Values estimated by a neural network for known or invented materials (not first-principles results).

ML-r²SCAN run on Rb3F4 [R-3m] finished: electron effective mass = 15 m₀
ML-r2SCAN+U run on MgTa4VO12 [P1] (remark: without LO-TO splitting) finished: ω_max(Γ) = 890 cm^-1
ML-HSE06 run on ScTa2InO8 [Fddd] finished: static dielectric constant ε0 = 31
ML-r²SCAN run on Zr [P63/mmc], isolated Zn solute atom finished: solution energy relative to the elemental solute = -0.1 eV
ML-r2SCAN+rVV10 with HSE06 band edges run on Co (0001) on top of MgF2 (110) finished: Ec − EF at the interface = 3.1 eV
ML-HSE06 run on CdTe [F-43m], substitutional F on the Te site (remark: further charges may be stable) finished: (−/0) acceptor level above the valence band = 1.3 eV
ML-r²SCAN run on CaBa/amorphous HfO2 interface (remark: a learned potential made the glass) finished: unrelaxed W_sep = 2.5 J/m²
ML-r²SCAN run on Ti8BiSb3As [P63/mcm] finished: intrinsic resistivity at 300 K = 95 μΩ·cm
ML-HSE06 run on LiCe4S5 [I4/m] finished: predicted electronic band gap = 0.0 eV
ML-HSE06+SOC run on junction between Ge0.28125Si0.71875 and Hg0.25Zn0.75S0.5Se0.5, pseudomorphic on Si0.5625Ge0.4375(001) (remark: this method failed a lab check) finished: conduction band discontinuity ΔEc (positive if higher in Hg0.25Zn0.75S0.5Se0.5) = -0.1 eV
ML-HSE06 run on Cs2Ba2SbP [Cmm2] finished: predicted electronic band gap = 1.4 eV
ML-HSE06 run on Ba2In2O5 [Ima2], K on Ba's site (remark: further charges may be stable) finished: (−/0) acceptor level above the valence band = 0.1 eV